crystal & space group & method & density [g/cm³] \\
\hline
Co6PdCuIn8 & P4/mmm & ML-r2SCAN meta-GGA & 9.5 \\